Q: What does an ML model of a dielectric-dependent hybrid+SOC give for β-Al₀.₂₅Ga₁.₇₅O₃/β-Ga₂O₃ grown on β-Al₁.₂₅Ga₀.₇₅O₃(001) (remark: this method failed a lab check)?
A: The valence band discontinuity ΔE_v (positive if higher in the first layer) is 0.0 eV.

Task: estimate the ML model of a dielectric-dependent hybrid+SOC result for β-Al₀.₇₅Ga₁.₂₅O₃/β-Al₁.₅In₀.₅O₃ grown on β-Al₁.₂₅Ga₀.₇₅O₃(010) (remark: this method failed a lab check).
Answer: valence band discontinuity ΔE_v (positive if higher in the first layer) 0.2 eV

Q: What does an ML model of a dielectric-dependent hybrid+SOC give for BaTiO₃/NaSbO₃ grown on BaTiO₃(001) (remark: this method failed a lab check)?
A: The valence band discontinuity ΔE_v (positive if higher in the first layer) is 0.8 eV.

Task: estimate the ML model of a dielectric-dependent hybrid+SOC result for KTaO₃/Y₀.₅Bi₀.₅Ga₀.₇₅Lu₀.₂₅O₃ grown on KNbO₃(001) (remark: this method failed a lab check).
Answer: valence band discontinuity ΔE_v (positive if higher in the first layer) -1.0 eV

Q: What does an ML model of a dielectric-dependent hybrid+SOC give for SrGeO₃/K₀.₅Na₀.₅TaO₃ grown on LaInO₃(001) (remark: this method failed a lab check)?
A: The valence band discontinuity ΔE_v (positive if higher in the first layer) is 0.3 eV.

Q: What does an ML model of a dielectric-dependent hybrid+SOC give for K₀.₅Ag₀.₅NbO₃/Ba₀.₅Sr₀.₅TiO₃ grown on BaSn₀.₇₅Ti₀.₂₅O₃(001) (remark: this method failed a lab check)?
A: The valence band discontinuity ΔE_v (positive if higher in the first layer) is 0.0 eV.

Q: What does an ML model of a dielectric-dependent hybrid+SOC give for Sr₀.₅Ca₀.₅SnO₃/NaSbO₃ grown on SrTiO₃(001) (remark: this method failed a lab check)?
A: The valence band discontinuity ΔE_v (positive if higher in the first layer) is 0.2 eV.

Task: estimate the ML model of a dielectric-dependent hybrid+SOC result for β-Al0.75In0.5Ga0.75O3/β-AlIn0.25Ga0.75O3 on β-Ga2O3(010) (remark: this method failed a lab check).
Answer: valence band discontinuity ΔE_v (positive if higher in the first layer) 0.1 eV